A fitted model's guesses for possibly hypothetical materials.

formula & symmetry & case & theory & remark & result \\
\hline
Ca$_8$NpSc$_4$U$_3$S$_{24}$ & P2$_1$/c & neutral S vacancy, sulfur chemical potential at its upper limit & ML-HSE06+D3 & - & formation enthalpy 2.65 eV \\
Zr$_{31}$S$_{54}$Te$_{15}$ glass & - & - & ML-r2SCAN+rVV10 & a learned potential made the glass & modulus of elasticity 46.0 GPa \\
zinc-blende BeTe(100) contacted by tetragonal Hf$_3$Te$_2$(001) & - & - & ML-r2SCAN+rVV10 with HSE06 band edges & this method failed a lab check & Schottky barrier Φ$_n$ 1.99 eV \\
Nb$_3$Si & Pm-3n & (210) facet & ML-DFT (PBEsol) & - & work function Φ 4.11 eV \\
Ga$_3$GeSi$_5$ & P3m1 & (0001) facet & an ML model of the study of adsorption in HSE06 (starting from r2SCAN's structures) & - & E$_{ad}$ of H using HSE06 -0.42 eV \\
Sb$_{37}$Zn$_{22}$Te$_{41}$ glass & - & - & ML-r2SCAN+rVV10 & a learned potential made the glass & formation energy per atom (E$_{form}$) -0.10 eV/atom \\
Ni$_2$Pb$_3$O$_8$ & C2/m & (110) facet & ML-r2SCAN+U & - & surface energy per unit area 0.81 J m⁻² \\
AuNb on amorphous HfO2 & - & - & ML-DFT (r2SCAN) & a learned potential made the glass; this method failed a lab check & EWF 4.17 eV \\